According to ML-r2SCAN+U and HSE06, Mg2OF5 in P1, #1 has an ε(0) of 5.11.
At the ML-r2SCAN+U and HSE06 level, MnCrO4 in Cmcm, #63 shows an ε(0) of 9.7.
According to ML-r2SCAN, CdBiO2Cl in Cmcm, #63 has an ε(0) of 17.8.
According to ML-r2SCAN and r2SCAN+rVV10, Tl10Cd2Sn5Hg3S20 in R-3, #148 has an ε(0) of 27.5.
At the ML-r2SCAN and HSE06 level, InAl2BS6 in P31, #144 shows an ε(0) of 8.5.
At the ML-r2SCANh level, In2AlN3 in Cc, #9 shows an ε(0) of 10.5.
At the ML-r2SCAN and r2SCAN+rVV10 level, Ca2YbMg2CI2N4 in Pnma shows an ε(0) of 12.2.
According to ML-HSE06+D3, Ca4Zn2Sb2AsP in C2/c has an ε(0) of 18.5.